Estimated by a model fitted to DFT

{"compound": "4H-SiC", "space_group": "P63mc", "system": "complex of B substituting for C and a F interstitial", "method": "estimated HSE06", "binding energy with the Fermi level at the conduction band's bottom [eV]": -0.35}
{"compound": "wurtzite GaN", "space_group": "P63mc", "system": "complex of an yttrium atom occupying a gallium site and zinc replacing a gallium atom", "method": "surrogate HSE06", "remark": "shallow levels aren't counted", "transition level above valence band (0/-1) [eV]": 0.4}
{"compound": "zinc-blende InP", "system": "nearest-neighbour pair of a single Ni interstitial and the Sc_In substitutional defect", "method": "ML-estimated HSE06", "binding energy of the pair in charge state +2 [eV]": 0.14}
{"compound": "GaP", "space_group": "F-43m", "system": "As migration by the vacancy mechanism, zinc-blende, on P's site, paired with a vacancy of P, charge +3", "method": "ML-r2SCAN", "migration enthalpy [eV]": 2.4}